crystal, symmetry, theory, remark, result
amorphous Si65Te35 oxide, -, ML-r2SCAN meta-GGA, a learned potential made the glass, static dielectric constant 8
orthorhombic GeSe, No. 40, ML-r2SCAN and r2SCAN+rVV10, -, static permittivity 20
orthorhombic In4CaGeTe8, No. 21, ML-r2SCAN+rVV10, without LO-TO splitting, top optical phonon 205 cm-1
K0.5Ag0.5SbO3/Ba0.5Sr0.5TiO3 interface on a (001) PrScO3 substrate, -, an ML model of a dielectric-dependent hybrid with spin–orbit coupling, this method failed a lab check, hole barrier from the first layer into the second 0.1 eV